Machine-learning estimates, not calculations

{"formula": "Pm-3m ThTe(110) on Fm-3m Na2Se(110)", "xc": "surrogate r2SCAN+rVV10", "remark": "this method failed a lab check: work of separation", "ideal work of separation (W_sep) [J/m^2]": 0.74}
{"formula": "F-43m ZnSe(111)A on P-3m1 SrZn2P2(0001)", "xc": "surrogate r2SCAN+rVV10", "ideal work of separation (W_sep) [J/m^2]": 0.88}